Estimated by a model fitted to DFT

{"compound": "tetragonal HgI2(001) covered by cuprite Cu2O(110)", "method": "ML-estimated r2SCAN+rVV10", "work of separation [J/m²]": 0.77}